Estimated by a model fitted to DFT

{"formula": "tetragonal MgSiAs2(101) on a cubic CsF(100) substrate", "xc": "ML-r2SCAN+rVV10", "work of separation [J/m²]": 0.48}
{"formula": "P63/mmc Zr(0001) on Pm-3m BaMoO3(100)", "xc": "ML-r2SCAN+rVV10", "work of separation [J/m²]": 3.68}
{"formula": "P63/mmc Mo2GaC(0001) on P6/mmm LaCu2(10-11)", "xc": "ML-r2SCAN+rVV10", "work of separation [J/m²]": 3.34}
{"formula": "hexagonal Ti5Si3(10-10) on a cubic CdS(110) substrate", "xc": "ML-r2SCAN+rVV10", "remark": "this method failed a lab check: work of separation", "work of separation [J/m²]": 2.51}
{"formula": "Fm-3m AgBr(100) on Pnma SrTa2O6(100)", "xc": "ML-r2SCAN+rVV10", "work of separation [J/m²]": 0.53}
{"formula": "cubic Pd3Sn(111) on a rhombohedral SnSb2Te4(0001) substrate", "xc": "ML-r2SCAN+rVV10", "remark": "this method failed a lab check: work of separation", "work of separation [J/m²]": 1.06}
{"formula": "orthorhombic In4Se3(010) on a tetragonal ThOSe(001) substrate", "xc": "ML-r2SCAN+rVV10", "work of separation [J/m²]": 0.36}
{"formula": "cubic La(111) on a trigonal CaMg2Sb2(0001) substrate", "xc": "ML-r2SCAN+rVV10", "remark": "this method failed a lab check: work of separation", "work of separation [J/m²]": 1.32}